Estimates, from a fitted model

Columns: ML-estimated Young's modulus [GPa]; ML-estimated Debye temperature [K]; ML-estimated thermal conductivity [W/m·K]
FeGaAg2 (Fm-3m), 85 225 23
B6Sn5, 175 412 22
BaCaPdO3, 139 393 2.6
Re0.42Pt0.58, 433 373 43
Sr14Cu2In4S7, 55 241 6.1
Ce3Al4SnC5, 181 428 4.1
La4Al3Pt6, 86 197 10
WSn2, 183 297 14